Surrogate-model predictions for possibly hypothetical materials (not first-principles results).

We ran ML-r2SCAN+U on a (001)-oriented Ca4FeTaO8 surface in Cmmm, orthorhombic (from the bulk band edges) and found that its valence band maximum below the vacuum level is 4.91 eV. We ran ML-HSE on a (010)-oriented GdVO4 surface in P2/c, monoclinic (from the bulk band edges) and found that its valence band maximum below the vacuum level is 8.37 eV. When the (10-12) surface of Pr2O2(CN2) in P-3m1 (from the bulk band edges) is calculated with ML-r²SCAN (remark: 4f levels left out), the valence band maximum below the vacuum level is 5.47 eV. When the (0001) surface of Si3N4 in P63/m (from the bulk band edges) is calculated with ML-r²SCAN, the valence band maximum below the vacuum level is 6.02 eV. When a (100)-oriented Tl2NpPuS4 surface in P2/m, monoclinic (from the bulk band edges) is calculated with ML-r2SCAN+rVV10, the valence band maximum below the vacuum level is 3.78 eV. When a (010)-oriented Tm3GaO6 surface in Cmc21, orthorhombic (from the bulk band edges) is calculated with ML-r²SCAN (remark: 4f levels left out), the valence band maximum below the vacuum level is 7.35 eV. We ran ML-r²SCAN on a (110)-oriented K3SbO4 surface in P2/c, monoclinic (from the bulk band edges) and found that its valence band maximum below the vacuum level is 3.55 eV. When a (10-10)-oriented Sc2GaN3 surface in P-3m1, trigonal (from the bulk band edges) is calculated with ML-HSE, the valence band maximum below the vacuum level is 4.88 eV. We ran ML-HSE on a (110)-oriented Sr2GeS4 surface in Ama2, orthorhombic (from the bulk band edges) and found that its valence band maximum below the vacuum level is 7.05 eV. We ran ML-r²SCAN on a (10-12)-oriented VCrSnO6 surface in P-3m1, trigonal (from the bulk band edges) and found that its valence band maximum below the vacuum level is 6.73 eV. We ran ML-HSE on a (11-23)-oriented SrSiF6 surface in R-3, rhombohedral (from the bulk band edges) and found that its valence band maximum below the vacuum level is 10.88 eV. We ran ML-HSE on a (001)-oriented Cs2PaF7 surface in C2/c, monoclinic (from the bulk band edges) and found that its valence band maximum below the vacuum level is 9.35 eV.